Estimates for ideal, clean interfaces

## tetragonal BaAl₂Te₄(100)/matlockite-type barium hydride chloride (101) interface
estimated r2SCAN+rVV10 results
interfacial work of separation: 0.3 J/m^2

## cubic yttrium dihydride (111)/orthorhombic calcium scandate (001) interface
estimated r2SCAN+rVV10 results
remark: this method failed a lab check: work of separation
interfacial work of separation: 1.2 J/m^2

## Pnma TiSi(110) on Fm-3m BaF2(110)
estimated r2SCAN+rVV10 results
remark: this method failed a lab check: work of separation
interfacial work of separation: 0.7 J/m^2

## rhombohedral La₂GeI₂(0001)/cubic magnesium germanide (111) interface
estimated r2SCAN+rVV10 results
interfacial work of separation: 0.4 J/m^2

## trigonal dititanium oxide (01-11)/cubic LaMg(111) interface
estimated r2SCAN+rVV10 results
interfacial work of separation: 1.8 J/m^2

## orthorhombic hafnium monosilicide (001)/orthorhombic vanadium monoboride (111) interface
estimated r2SCAN+rVV10 results
interfacial work of separation: 3.3 J/m^2

## rhombohedral cuprous ferrite (01-12)/tin selenide (010) (Cmcm) interface
estimated r2SCAN+rVV10 results
interfacial work of separation: 0.7 J/m^2

## orthorhombic disilicon dinitride oxide (110)/cubic copper(I) chloride (110) interface
estimated r2SCAN+rVV10 results
interfacial work of separation: 0.8 J/m^2

## hexagonal dysprosium(10-11)/rhombohedral RbDyO₂(10-11) interface
estimated r2SCAN+rVV10 results
remark: this method failed a lab check: work of separation
interfacial work of separation: 1.3 J/m^2

## fcc copper(100)/cubic ruthenium disulfide (100) interface
estimated r2SCAN+rVV10 results
remark: this method failed a lab check: work of separation
interfacial work of separation: 1.9 J/m^2

## Fd-3m Lu2Ti2O7(100) on Fm-3m NaF(100)
estimated r2SCAN+rVV10 results
interfacial work of separation: 0.5 J/m^2

## P-3m1 Ta2C(0001) on P63/mcm Zr5Al3C(10-10)
estimated r2SCAN+rVV10 results
interfacial work of separation: 4.4 J/m^2

## bct indium(001)/cubic MgAu(111) interface
estimated r2SCAN+rVV10 results
interfacial work of separation: 1.6 J/m^2

## fluorite-type PtIn₂(111)/tetragonal calcium peroxide (001) interface
estimated r2SCAN+rVV10 results
remark: this method failed a lab check: work of separation
interfacial work of separation: 0.7 J/m^2

## Fm-3m ErSb(100) on P63/mmc Re(10-10)
estimated r2SCAN+rVV10 results
interfacial work of separation: 2.8 J/m^2

## tetragonal Nb₅Te₄(110)/NaCl-type potassium hydride (100) interface
estimated r2SCAN+rVV10 results
remark: this method failed a lab check: work of separation
interfacial work of separation: 0.3 J/m^2

## hexagonal zinc(0001)/cubic aluminum arsenide (110) interface
estimated r2SCAN+rVV10 results
remark: this method failed a lab check: work of separation
interfacial work of separation: 0.7 J/m^2

## orthorhombic distrontium silicide (100)/B1 magnesium oxide (100) interface
estimated r2SCAN+rVV10 results
interfacial work of separation: 0.4 J/m^2

## MgCu2-type HfMo₂(100)/spinel magnesium scandium sulfide (100) interface
estimated r2SCAN+rVV10 results
remark: this method failed a lab check: work of separation
interfacial work of separation: 2.9 J/m^2

## Fm-3m ZrB12(100) on I-42m NiSi3P4(100)
estimated r2SCAN+rVV10 results
remark: this method failed a lab check: work of separation
interfacial work of separation: 2.4 J/m^2

## delafossite PtCoO₂(01-12)/hexagonal manganese arsenide (10-10) interface
estimated r2SCAN+rVV10 results
interfacial work of separation: 1.5 J/m^2

## Pnma TiB(001) on P21/m In6S7(001)
estimated r2SCAN+rVV10 results
remark: this method failed a lab check: work of separation
interfacial work of separation: 2.4 J/m^2

## P6/mmm YSi2(10-10) on P63/mmc CuScO2(10-10)
estimated r2SCAN+rVV10 results
remark: this method failed a lab check: work of separation
interfacial work of separation: 0.9 J/m^2

## tetragonal barium titanate (110)/tetragonal lead titanate (100) interface
estimated r2SCAN+rVV10 results
interfacial work of separation: 1.6 J/m^2

## hexagonal ZrNi₃(0001)/trigonal Ti₃O(0001) interface
estimated r2SCAN+rVV10 results
interfacial work of separation: 4.6 J/m^2

## tetragonal TiGa₃(101)/face-centered cubic lead(111) interface
estimated r2SCAN+rVV10 results
interfacial work of separation: 1.6 J/m^2

## monoclinic molybdenum dioxide (10-1)/CrB-type nickel monoboride (010) interface
estimated r2SCAN+rVV10 results
interfacial work of separation: 1 J/m^2

## tetragonal titanium hydride (101)/monoclinic hafnium oxide (10-1) interface
estimated r2SCAN+rVV10 results
remark: this method failed a lab check: work of separation
interfacial work of separation: 1.3 J/m^2

## tetragonal CoPt(100)/cubic cadmium sulfide (111)B interface
estimated r2SCAN+rVV10 results
remark: this method failed a lab check: work of separation
interfacial work of separation: 2.1 J/m^2

## cubic cobalt monosilicide (110)/t-HfO₂(100) interface
estimated r2SCAN+rVV10 results
remark: this method failed a lab check: work of separation
interfacial work of separation: 1.4 J/m^2

## Im-3m Fe(100) on F-43m CuBr(100)
estimated r2SCAN+rVV10 results
remark: this method failed a lab check: work of separation
interfacial work of separation: 1.4 J/m^2

## P6/mmm BaAg5(0001) on P-3m1 Pd3P2S8(0001)
estimated r2SCAN+rVV10 results
remark: this method failed a lab check: work of separation
interfacial work of separation: 0.6 J/m^2